At the ML-r²SCAN shifted to the HSE06 gap level, orthorhombic Tl₂HfTeO₈ (Cmmm, #65) shows an onset of direct absorption at 10 per μm of 3.92 eV. At the ML-r²SCAN+U shifted to the HSE06 gap level, triclinic Sn₂(SeO₄)₃ (P1̄, #2) shows an onset of direct absorption at 10 per μm of 5.10 eV. According to ML-r²SCAN+rVV10 shifted to the HSE06 gap, monoclinic CsSrCdBr₅ (C2/c, #15) has an onset of direct absorption at 10 per μm of 5.32 eV. At the ML-r²SCAN+rVV10 shifted to the HSE06 gap level, monoclinic ReO₂F₃ (P2₁/c, #14) shows an onset of direct absorption at 10 per μm of 5.55 eV. According to ML-r²SCAN+rVV10 shifted to the HSE06 gap, monoclinic ZrTeS₄ (C2/m, #12) has an onset of direct absorption at 10 per μm of 1.83 eV. According to ML-r²SCAN shifted to the HSE06 gap, malayaite (CaSnSiO₅) has an onset of direct absorption at 10 per μm of 6.59 eV. According to ML-r²SCAN shifted to the HSE06 gap, orthorhombic Ni₂ScAlO₅ (Cmc2₁, #36) has an onset of direct absorption at 10 per μm of 5.05 eV. At the ML-r²SCAN+rVV10 shifted to the HSE06 gap level, C10H12CuN7O3 (P21) shows an onset of direct absorption at 10 per μm of 3.50 eV. At the ML-r²SCAN shifted to the HSE06 gap level, tetragonal Cs₃Li₆Cu₃Te₄O₂ (I4mm, #107) shows an onset of direct absorption at 10 per μm of 3.37 eV. At the ML-r²SCAN+rVV10 shifted to the HSE06 gap level, tetragonal CuCe₂InSe₄ (P4/m, #83) shows an onset of direct absorption at 10 per μm of 2.52 eV. According to ML-r²SCAN shifted to the HSE06 gap, CsZnInF6 (Imma) has an onset of direct absorption at 10 per μm of 7.64 eV. At the ML-r²SCAN shifted to the HSE06 gap level, rhombohedral AlMgO₃ (R3̄, #148) shows an onset of direct absorption at 10 per μm of 4.32 eV. At the ML-r²SCAN shifted to the HSE06 gap level, Na6Li3Th2MoF21 (C2) shows an onset of direct absorption at 10 per μm of 7.02 eV. At the ML-r²SCAN+U shifted to the HSE06 gap level, monoclinic NH₅LuSb₃O₁₀ (C2/c, #15) shows an onset of direct absorption at 10 per μm of 5.46 eV. At the ML-r²SCAN shifted to the HSE06 gap level, trigonal Ba₃CaPa₂O₉ (P3̄m1, #164) shows an onset of direct absorption at 10 per μm of 6.09 eV. According to ML-r²SCAN shifted to the HSE06 gap, cubic MgTiRhGa (F4̄3m, #216) has an onset of direct absorption at 10 per μm of 1.78 eV.